Neural-network predictions

Y8GaS2N3 (space group R-3m)
functional: ML-r²SCAN
mean sound speed: 3.72 km/s

Rh<sub>2</sub>RuY<sub>3</sub> (space group Cmc2<sub>1</sub>, No. 36)
functional: ML-r²SCAN
mean sound speed: 2.47 km/s

AuZnTiMg<sub>15</sub>Sr (space group Amm2, No. 38)
functional: ML-r²SCAN
mean sound speed: 3.11 km/s

Na<sub>6</sub>C<sub>5</sub>F (space group C2/m, No. 12)
functional: ML-r²SCAN
mean sound speed: 3.70 km/s

Ga<sub>3</sub>Pd<sub>5</sub> (space group Cmmm, No. 65)
functional: ML-r²SCAN
mean sound speed: 2.30 km/s

Co<sub>7</sub>V<sub>7</sub>Si<sub>2</sub> (space group Cm, No. 8)
functional: ML-r²SCAN
mean sound speed: 4.20 km/s

Sc<sub>3</sub>CuGePPd<sub>2</sub> (space group Amm2, No. 38)
functional: ML-r²SCAN
mean sound speed: 3.41 km/s

Mn3NiMo9Rh2 (space group I4/mmm)
functional: ML-r²SCAN
mean sound speed: 3.58 km/s

PtZnBi<sub>2</sub>O<sub>6</sub> (space group P2<sub>1</sub>/c, No. 14)
functional: ML-r²SCAN
mean sound speed: 2.44 km/s

Pt<sub>8</sub>RhMg<sub>2</sub> (space group P4/mmm, No. 123)
functional: ML-r²SCAN
mean sound speed: 2.58 km/s

Hf<sub>2</sub>B<sub>3</sub> (space group Cmcm, No. 63)
functional: ML-r²SCAN
mean sound speed: 4.67 km/s

NiCu<sub>7</sub>Sb<sub>8</sub>F<sub>48</sub> (space group R-3, No. 148)
functional: ML-r²SCAN
mean sound speed: 2.09 km/s